* CdAl2C8N8 (P-3m1, no. 164): ML-r2SCAN+rVV10 vibrational Helmholtz free energy at 298 K 81 meV per atom
* Na3RhH6 (Pnma, no. 62): ML-r2SCAN shifted to the HSE06 gap Abbe's number 24.2
* HfTi2N4 (C2/m, no. 12): ML-r2SCAN hydrostatic bulk modulus 233 GPa
* CuInTh2O8 (C2/c, no. 15): ML-r2SCAN cohesive energy Ec including the spin-orbit interaction 5.81 eV per atom
* Sr2CaSiO5 (P4/ncc, no. 130): ML-HSE06 predicted band gap including spin-orbit coupling 5.49 eV
* CsMgCF7 (Cmcm, no. 63): ML-r2SCAN shifted to the HSE06 gap predicted absorption edge offset above Eg 0.431 eV
* Sc3TiGa12 (P4/mmm, no. 123): ML-r2SCAN negative of the ratio of the real to the imaginary part of the permittivity at 633 nm 0.12
* Ba2V2O7 (C2/m, no. 12): ML-r2SCAN IIR of the strongest band 3732 km/mol
* LaTiVSi2Ge (P4/nmm, no. 129): ML-r2SCAN 33 component of the elastic stiffness tensor in Voigt notation 190 GPa
* SrZnCr2O8 (P-1), at 300 K: ML-r2SCAN lattice thermal conductivity κL 1.31 W/mK
* BiAl2SbO6 (P-4, no. 81): ML-r2SCAN shifted to the HSE06 gap predicted absorption edge offset above Eg 0.200 eV
* amorphous Ge0.55Zr0.45O2: ML-r2SCAN with HSE06's shift (remark: a learned potential made the glass; this method failed a lab check) optical constant n at 633 nm 1.920
* RbTlNi2F12 (C2, no. 5): ML-r2SCAN averaged LO-phonon energy ELO 26.5 meV
* NiW2O7 (P21): ML-r2SCAN+U frequency of the strongest IR mode 657 cm^-1
* Sr3Zr2Mo2O13 (Pm): ML-r2SCAN m*_pol (electron) 4.7 m₀
* Ge7H3BaNO4 (C2/c, no. 15): ML-r2SCAN+rVV10 shifted to the HSE06 gap birefringence Δn at long wavelengths 0.151
* Sc5Pt4Al (P4/mmm, no. 123): ML-r2SCAN 44 component of the elastic stiffness tensor in Voigt notation 59.4 GPa
* CaPO3F (P21/c, no. 14): ML-DD-r2SCANH with spin-orbit coupling offset of the lowest direct gap above the band gap computed with DD-r²SCANH 0.017 eV
* CuTi(PO4)2 (P21/m, no. 11), (010) face, from the bulk band edges: ML-HSE06 EA 5.49 eV
* K2PbSnBr2Cl4 (P21/c, no. 14), sulfur dopant on a chlorine site: ML-r2SCAN+rVV10, against HSE06's band edges deepest defect energy level (above the VBM or below the CBM, whichever is closer) 0.483 eV
* In4FeSi6Au9 (P-62m, no. 189): ML-r2SCAN resistivity–mean free path product (ρλ) 21.2 ×10⁻¹⁶ Ω m²
* Y3Sc3Co4Ru2Au6 (P-62m, no. 189): ML-r2SCAN imaginary part of the dielectric constant due to interband transitions at 0.5 eV 64
* Ba2ScRhSe6 (Fm-3m, no. 225): ML-r2SCAN average speed of sound 2.58 km/s
* K5OIF2 (Immm, no. 71): ML-r2SCAN+rVV10 energy spacing of the two uppermost valence bands 0.153 eV
* C14H13Br3O2Se (P-1, no. 2): ML-r2SCAN+rVV10 energy spacing of the two uppermost valence bands 0.052 eV
* YZr2Pt9 (P31m): ML-r2SCAN cohesive energy Ec including the spin-orbit interaction 6.16 eV per atom
* Sr4In3Al (Pmm2): ML-r2SCAN dielectric loss factor ε″ at 633 nm wavelength 14.5
* PaTa2V8Ge7 (C2, no. 5): ML-r2SCAN lowest principal unscreened plasma frequency 1.65 eV
* BaZn2Se3 (P-3m1): ML-r2SCAN+rVV10 high-frequency edge of the phonon DOS 239 cm^-1
* CaNi4Ga6 (P-6m2, no. 187): ML-r2SCAN wavelength of the reflectance dip 410 nm
* BaCd8Ni4 (I4/mmm, no. 139): ML-r2SCAN imaginary part of the dielectric constant due to interband transitions at 1.25 eV 20.6
* ZnNiP2O7 (C2/m, no. 12): ML-r2SCAN+U largest phonon DOS gap 179 cm^-1